## Ca2TiTcO6 (space group P2_1/c)
ML-r2SCANh results
ΔHf: -2.95 eV/atom

## Cd0.125Mg0.875S0.5Se0.5/Zn0.1875Mg0.8125S0.5625Se0.4375 interface grown on MgS0.875Se0.125(001)
ML-HSE06 with spin–orbit coupling results
remark: this method failed a lab check
conduction band discontinuity ΔEc (positive if higher in Zn0.1875Mg0.8125S0.5625Se0.4375): 0.12 eV

## a-(ZnO)0.471(WO3)0.46(Al2O3)0.07
ML-r2SCAN+rVV10 results
remark: a learned potential made the glass
E-modulus: 55 GPa

## Nb2PS10 (space group P2_12_12), Sb_{S} defect
ML-r2SCAN+rVV10 with HSE06 band edges results
remark: further charges may be stable
(+1/0) defect level above the top of the valence band: 0.44 eV

## amorphous As22Sn78
ML-r2SCAN+rVV10 results
remark: a learned potential made the glass
E_form: 0.09 eV/atom

## Hf6Nb2O17 (space group C2)
ML-HSE results
estimated band gap: 4.63 eV

## ZrTaCr4 (space group F-43m)
ML-PBEsol with spin–orbit coupling results
electrical resistivity at 300 K: 20.5 micro-ohm cm

## LiCuIn2Se4 (space group I-4)
ML-r²SCAN results
ion-clamped dielectric constant (r²SCAN): 7.59

## Rb3U2TlO8 (space group P4bm)
ML-HSE06, on the structure from r2SCAN+U results
ε_inf: 3.56

## Gd4In5Te10As3 (space group C2/c)
ML-r2SCAN+rVV10 results
remark: without LO-TO splitting
top zone-centre optical mode: 211 1/cm

## In2NbO5 (space group C2/m)
ML-r²SCAN results
ΔHf: -2.18 eV/atom

## ErSi15Ag8 (space group Fd-3m)
ML-r²SCAN results
remark: 4f levels left out
estimated band gap: 0.00 eV